Estimates for ideal, clean interfaces

Calculations on TbZn(110) (Pm-3m)/ScNi2(100) (Fd-3m) with ML-estimated r2SCAN+rVV10 yield an interfacial work of separation of 2.91 J m⁻².
Calculations on Mo5Ge3(101) (I4/mcm)/TiSb2(110) (I4/mcm) with ML-estimated r2SCAN+rVV10 yield an interfacial work of separation of 2.61 J m⁻².